Predictions of a model fitted to DFT:

We ran ML-r²SCAN+rVV10 on 1L-α-In2Se3 (tetrahedral In down) on a NiSi2(110) electrode and found that its unrelaxed work of separation is 0.33 J/m².